Surrogate-model predictions

When vacancy-mediated Ge diffusion in ZnS [F-43m] (zinc-blende, on Zn's site, paired with a vacancy of Zn, charge -2) is calculated with surrogate r2SCAN, the migration barrier is 1.61 eV.

When Mg at an Y site next to a C atom at an interstitial site in bixbyite Y2O3 is calculated with ML-estimated HSE06 (remark: shallow levels aren't counted), the transition level below conduction band (-1/-2) is 1.47 eV.

We ran estimated HSE06 on substitutional Ca on the La sublattice beside Be in place of one La atom in rhombohedral LaAlO3 (remark: shallow levels aren't counted) and found that its ε(-1/-2) referenced to the valence band edge is 0.84 eV.

We ran ML-estimated HSE06 on C on Si's site next to Ca on Si's site in alpha-quartz SiO2 [P3221] and found that its binding energy evaluated at mid-gap is 1.13 eV.